| formula | space group | system | theory | result |
|---|---|---|---|---|
| KTa2F12H | I4/mcm, tetragonal | neutral v_K, K-rich growth conditions | ML-r2SCAN meta-GGA | formation energy without structural relaxation 9 eV |
| LaMnGaN | P4/nmm | - | ML-r2SCAN meta-GGA | reflectance at 550 nm 45 % |